| Formula | Space group | Functional | Birefringence at 589 nm |
|---|---|---|---|
| NaLiCrO4 | P-1 | ML-r2SCAN shifted to the HSE06 gap | 0.027 |